Estimates from a network trained on simulations (not calculations)

hexagonal BaPt$_3$In$_2$ (#191) / ML-r2SCAN / R at λ = 450 nm 48.9 %
Ca5MgSc3BiAu4 (P-3) / ML-r2SCAN / hyperbolic window width 0.000 eV
hexagonal Mg$_3$AlGa$_2$Cu (#194) / ML-r2SCAN / RMS Fermi velocity 8.4 ×10⁵ m/s
trigonal TaMnNbAg$_6$Sn$_2$ (#156) / ML-r2SCAN / resistivity–mean free path product along the best axis 22.1 ×10⁻¹⁶ Ω m²